Crystal	Space group	Functional	ρ(300 K) [uOhm cm]
trigonal Ag1 Pd2 Pt2 Pu3 Zr1	P3m1	ML-DFT-r2SCAN	102